{"compound": "Zr2Y2S7", "space_group": "Fd-3m", "method": "ML-r2SCANh", "estimated band gap [eV]": 1.70}
{"compound": "WRh3/InAs(001)", "method": "ML-r2SCAN meta-GGA", "interface energy [J/m²]": 0.76}